About these data: all values are estimated by a machine-learned model of the named method and are neither calculated nor measured. Some random noise has been added.

The work of separation after relaxation that ML-estimated r2SCAN assigns to an overlayer of TiN(001) on Mo5Si3(101) (W5Si3 type) with 6.7e14 sulfur atoms per square centimetre at the buried interface (remark: not checked against measurements) is 0.67 J m⁻².
In the ML-estimated r2SCAN description of the Ru(0001)/Y2SiO5(-111) (X2 oxyorthosilicate type) interface after the addition of an amount of chlorine equivalent to 0.25 ML (remark: not checked against measurements), the work of separation (relaxed separated slabs minus the joined interface, per unit area, with the impurity on its preferred side) is 0.5 J m⁻².
Density functional theory with ML-estimated r2SCAN puts the relaxed separation energy per unit area for In(101) on VC(001) (rock salt type) with a sheet density of 5.8e14 nitrogen atoms per cm² between them (remark: not checked against measurements) at 0.52 J m⁻².
Modelling the NiAl(110)/Ta2C(01-12) (anti-CdI2 type) boundary decorated with manganese impurities at 8.8e14 cm⁻² (remark: not checked against measurements) with ML-estimated r2SCAN, one finds that the interfacial work of separation is 3.37 J m⁻².
Evaluating the separation energy per unit area (after relaxation, impurity kept on the side that minimizes the energy) for In(101) bonded to Ta-terminated TaN(0001) (tungsten carbide structure) with chlorine at a dose of 7.5e14 cm^-2 in between (remark: this method has passed no lab check, and failed one on pairs that react) with ML-estimated r²SCAN+rVV10 gives about 0.39 J m⁻².
The ML-estimated r²SCAN+rVV10 number for the work of separation (relaxed separated slabs minus the joined interface, per unit area, with the impurity on its preferred side) of Mo(110) deposited over 4.9e14 nitrogen atoms per square centimetre on TaN-terminated Ta2N(10-11) (ε-Fe2N type) (remark: this method has passed no lab check, and failed one on pairs that react) is 3.4 J m⁻².
At the ML-estimated r²SCAN+rVV10 level, the relaxed work of separation (cost per unit area of detaching the film, with the impurity on the more favourable face) for Y2O3(110) (bixbyite type) coated with TiN(001), with oxygen at 10.1 atoms per nm² at the boundary (remark: this method failed a lab check: a work of adhesion's change between two substrates) is 1.2 J m⁻².
This section concerns Au(111) on Ta-terminated Ta2N(0001) (ε-Fe2N type) with aluminum at 0.38 monolayer coverage trapped beneath the film (remark: not checked against measurements), whose relaxed adhesion energy (work per area to split the interface, minimized over which surface keeps the impurity) in ML-estimated r2SCAN is 3.1 J m⁻².
In the ML-estimated r²SCAN+rVV10 description of an interface holding phosphorus at 5.3 atoms per nm² between Pd(001) and CaO(001) (rock salt type) (remark: this method failed a lab check: a work of adhesion's change between two substrates), the work of separation is 1.0 J m⁻².
Going by ML-estimated r2SCAN, the relaxed separation work (lower of the values for leaving the impurity on the film or on the substrate) for the Au(001)/IrO2(100) (rutile type) stack with a sheet density of 1.1e15 oxygen atoms per cm² between the layers (remark: not checked against measurements) should be 1.1 J m⁻².
What does ML-estimated r2SCAN give for the interfacial work of separation (both surfaces relaxed, impurity retained by the one that binds it more strongly) of Cu(111) on MgGa2O4(001) (spinel type) with a sheet density of 7.2e14 nitrogen atoms per cm² between them (remark: not checked against measurements)? 0.2 J m⁻².
Here the relaxed interfacial work of separation for Cd(0001) in contact with Al2O3(100) (β-gallia structure) across an interface containing 1/2 ML of sulfur (remark: this method failed a lab check: a work of adhesion's change between two substrates) is given by ML-estimated r²SCAN+rVV10 as about 0.3 J m⁻².
The ML-estimated r2SCAN relaxed separation energy per unit area for Cu(001) bonded to C-terminated WC(0001) (tungsten carbide type) with hydrogen at 7.8 atoms per nm² in between (remark: not checked against measurements) is 1.68 J m⁻².
The table lists the ML-estimated r²SCAN+rVV10 relaxed interfacial work of separation for Ag(001)/MgF2(110) (rutile type) with carbon at 0.58 monolayer coverage between film and substrate (remark: this method failed a lab check: a work of adhesion's change between two substrates) as 0.5 J m⁻².
Based on ML-estimated r2SCAN, the relaxed work of adhesion for Pb(111) on ZrO2(-111) (baddeleyite structure) with 6.8 atoms/nm² of chlorine trapped beneath the film (remark: not checked against measurements) is estimated at 0.8 J m⁻².
Property: relaxed separation energy per unit area; system: Bi(0001) deposited over fluorine at a coverage of 1.17 ML on BaO-terminated BaTiO3(001) (cubic perovskite type) (remark: this method failed a lab check: a work of adhesion's change between two substrates); ML-estimated r²SCAN+rVV10 value: 0.9 J m⁻².
Question: For the Cu(111)/Ti-terminated TiB2(0001) (aluminium diboride type) interface with 7.0 atoms of hydrogen per square nanometre (remark: not checked against measurements), what is the interfacial work of separation (both surfaces relaxed, impurity retained by the one that binds it more strongly) in ML-estimated r2SCAN? Answer: about 2.5 J m⁻².
According to ML-estimated r2SCAN, the relaxed interfacial work of separation for Al3Sc(111) on Ta2C(01-11) (anti-CdI2 type) with chlorine at a dose of 4.6e14 cm^-2 between them (remark: not checked against measurements) equals 0.2 J m⁻².
